Estimates, from a fitted model

Each compound, then its ML-estimated room-temperature thermal conductivity [W/(m K)]
Cs1 F3 K2: 1.61
Ga4 Se3: 1.58
Mn0.97Al0.02Zn0.0013Ni0.0037CO3: 4.20
Cu0.95Pd0.05BiSeF2: 0.75
Zr1.7Hf0.3SnC: 25.4
Mn3 Sn2 Te6: 1.17
CsHSe: 1.01
La0.57Ti0.43CoSb: 6.6